Machine-learning estimates (not calculations)

Calculations on LiBa2Sn (Pnma) with ML-r2SCAN meta-GGA yield a formation energy of -0.5 eV/atom. Calculations on NaLa3CdO6 (R-3c) with ML-r2SCAN0 yield a formation energy of -3.0 eV/atom.